Approximate values from a learned model for materials that may not exist:

ML-r2SCAN meta-GGA run on Al2Fe6Ni15As3Pd3 (P-3m1) finished: G-modulus = 57 GPa
ML-HSE06 hybrid DFT run on MgSiAs2 (I-42d), carbon on the arsenic site (C_As) (remark: further charges may be stable) finished: E(0/−1) - E_VBM = 0.1 eV